# Output of a DFT surrogate for materials that may not exist (not simulated directly)

Y₈Sr₃BaSi₄(001) slab [Pmmn, No. 59] by ML-r²SCAN -> work function 2.33 eV
AgPd₂Cs₂(0001) slab [R3̄m, No. 166] by ML-r²SCAN -> work function 1.91 eV